Surrogate-model predictions

With ML-estimated r2SCAN+rVV10, we obtain for Pm-3m LaZn(111) on top of I4/mmm OsAl2(110) (remark: this method failed a lab check: work of separation) a work of separation of 2.72 J/m2. Calculations on Pm-3m AuZn(100) on R-3c AlF3(01-12) with ML-estimated r2SCAN+rVV10 (remark: this method failed a lab check: work of separation) yield a work of separation of 0.46 J/m2. Calculations on Fm-3m K2S(110) on top of I4_1/amd TiO2(101) with ML-estimated r2SCAN+rVV10 yield a work of separation of 0.75 J/m2. Calculations on Fm-3m ThP(100) on top of Pbam PbZrO3(100) with ML-estimated r2SCAN+rVV10 (remark: this method failed a lab check: work of separation) yield a work of separation of 1.16 J/m2. With ML-estimated r2SCAN+rVV10, we obtain for I4/m Ti4O5(001) on top of I-42d SiO2(001) (remark: this method failed a lab check: work of separation) a work of separation of 2.07 J/m2. Calculations on Im-3m Mo(110) on P21/c SrBiO3(10-1) with ML-estimated r2SCAN+rVV10 (remark: this method failed a lab check: work of separation) yield a work of separation of 3.55 J/m2. With ML-estimated r2SCAN+rVV10, we obtain for P-31m Ta2N(10-10) on top of R-3m KDyS2(10-14) (remark: this method failed a lab check: work of separation) a work of separation of 1.49 J/m2. With ML-estimated r2SCAN+rVV10, we obtain for P2/c ScTaO4(010) on top of C2/m HgCdO2(11-1) a work of separation of 1.19 J/m2. Calculations on Pnma Co2Si(001) on top of Pm-3m CoAl(110) with ML-estimated r2SCAN+rVV10 yield a work of separation of 3.66 J/m2. Calculations on Re(0001) on IrO2(110) (rutile structure) with ML-estimated r2SCAN+rVV10 (remark: this method has passed no lab check, and failed one on pairs that react) yield a work of separation of 3.49 J/m2. With ML-estimated r2SCAN+rVV10, we obtain for P4/mmm CoPt(001) on top of R-3c LaCuO3(10-14) a work of separation of 3.41 J/m2. With ML-estimated r2SCAN+rVV10, we obtain for Pm-3m TmAu(100) on P4/mmm TiAlN2(001) [rock salt (100)] a work of separation of 2.35 J/m2. With ML-estimated r2SCAN+rVV10, we obtain for Pm-3m AuZn(111) on top of Immm V3B4(110) a work of separation of 2.87 J/m2. Calculations on Pt(001) on Si-ended Ti3SiC2(0001) (312 MAX structure) with ML-estimated r2SCAN+rVV10 (remark: this method has passed no lab check, and failed one on pairs that react) yield a work of separation of 5.61 J/m2. Calculations on P4_2/mnm IrO2(100) on top of I4/mcm Ta2Ni(110) with ML-estimated r2SCAN+rVV10 yield a work of separation of 6.27 J/m2. With ML-estimated r2SCAN+rVV10, we obtain for P6_3/mmc Ru(10-10) on top of Fm-3m ZrC(100) a work of separation of 3.29 J/m2.